Machine-learning estimates for possibly hypothetical materials:

With ML-DFT (r2SCAN), we obtain for monoclinic ZnTiAs2O6 (Cm, No. 8) a vibrational free energy at 100 K of 63.7 meV per atom.
Calculations on monoclinic Ba2Sc2(Sb2O5)(SbO3)2 (C2/c, No. 15) with ML-DFT (r2SCAN) yield a vibrational free energy at 100 K of 52.3 meV per atom.
With ML-DFT (r2SCAN), we obtain for cubic YNi7O12 (Im-3, No. 204) a vibrational free energy at 100 K of 68.3 meV per atom.
With ML-DFT (r2SCAN), we obtain for orthorhombic SnInHfO3 (Cmcm, No. 63) a vibrational free energy at 100 K of 43.8 meV per atom.
With ML-DFT (r2SCAN), we obtain for NbO(AsO4) (C2/c) a vibrational free energy at 100 K of 75.3 meV per atom.
With ML-r²SCAN+U, we obtain for monoclinic Y2AlNbO6 (P21/c, No. 14) a vibrational free energy at 100 K of 66.1 meV per atom.
Calculations on YTl12Sn6Pb12 (I-42d) with ML-DFT (r2SCAN) yield a vibrational free energy at 100 K of -4.0 meV per atom.
With ML-DFT (r2SCAN), we obtain for YFeC2 (Amm2) a vibrational free energy at 100 K of 71.7 meV per atom.
Calculations on tetragonal KMgCr5MoS12 (I41md, No. 109) with ML-DFT (r2SCAN) yield a vibrational free energy at 100 K of 42.3 meV per atom.
With ML-DFT (r2SCAN), we obtain for orthorhombic BaLa9Ge2S8 (Pmma, No. 51) a vibrational free energy at 100 K of 22.6 meV per atom.
Calculations on orthorhombic CaMn3Mo3O10 (Cmcm, No. 63) with ML-r²SCAN+U yield a vibrational free energy at 100 K of 60.6 meV per atom.
With ML-r²SCAN+rVV10, we obtain for triclinic In14Te3As9P7 (P-1, No. 2) a vibrational free energy at 100 K of 23.4 meV per atom.
With ML-r²SCAN+U, we obtain for monoclinic CrTi(PO4)2 (P21/m, No. 11) a vibrational free energy at 100 K of 91.2 meV per atom.
Calculations on monoclinic LaScSi2O7 (C2, No. 5) with ML-DFT (r2SCAN) yield a vibrational free energy at 100 K of 82.9 meV per atom.
Calculations on monoclinic Sm2TiO5 (P2/c, No. 13) with ML-DFT (r2SCAN) yield a vibrational free energy at 100 K of 61.4 meV per atom.
With ML-r²SCAN+U, we obtain for rhombohedral CuSiO3 (copper metasilicate) (R-3c, No. 167) a vibrational free energy at 100 K of 86.7 meV per atom.
With ML-DFT (r2SCAN), we obtain for tetragonal LaMo2B2 (I4/mmm, No. 139) a vibrational free energy at 100 K of 53.4 meV per atom.
With ML-r²SCAN+rVV10, we obtain for SrCeCuTe2S (Cmcm) a vibrational free energy at 100 K of 15.0 meV per atom.
Calculations on monoclinic Nb3Ag (C2/c, No. 15) with ML-DFT (r2SCAN) yield a vibrational free energy at 100 K of 23.2 meV per atom.
Calculations on Ti3MnV6Se9O42 (P212121) with ML-r²SCAN+U yield a vibrational free energy at 100 K of 71.0 meV per atom.
With ML-r²SCAN+rVV10, we obtain for orthorhombic MoO3 (molybdic oxide) (Ama2, No. 40) a vibrational free energy at 100 K of 73.6 meV per atom.
Calculations on triclinic CaNiP2O7 (P-1, No. 2) with ML-r²SCAN+U yield a vibrational free energy at 100 K of 89.9 meV per atom.
With ML-DFT (r2SCAN), we obtain for triclinic Lu4Ir3O12 (P-1, No. 2) a vibrational free energy at 100 K of 61.6 meV per atom.
Calculations on HgCoCr4Se8 (F-43m) with ML-DFT (r2SCAN) yield a vibrational free energy at 100 K of 26.9 meV per atom.
With ML-r²SCAN+rVV10, we obtain for trigonal CdZnGaAsS2 (P3m1, No. 156) a vibrational free energy at 100 K of 30.0 meV per atom.
With ML-DFT (r2SCAN), we obtain for orthorhombic SnInP3 (Pnma, No. 62) a vibrational free energy at 100 K of 33.7 meV per atom.
With ML-DFT (r2SCAN), we obtain for tetragonal La2N25 (P-4n2, No. 118) a vibrational free energy at 100 K of 106.8 meV per atom.
With ML-r²SCAN+U, we obtain for tetragonal GdNbO4 (gadolinium niobate) (P42/nnm, No. 134) a vibrational free energy at 100 K of 63.4 meV per atom.
Calculations on monoclinic AgScHfS4 (P2/m, No. 10) with ML-DFT (r2SCAN) yield a vibrational free energy at 100 K of 31.2 meV per atom.
Calculations on trigonal BaBe2BiSb (P3m1, No. 156) with ML-r²SCAN+rVV10 yield a vibrational free energy at 100 K of 31.1 meV per atom.
With ML-DFT (r2SCAN), we obtain for hexagonal LaNi3Be2 (P6/mmm, No. 191) a vibrational free energy at 100 K of 43.8 meV per atom.
Calculations on rhombohedral BaAu2O6 (R3, No. 146) with ML-DFT (r2SCAN) yield a vibrational free energy at 100 K of 58.9 meV per atom.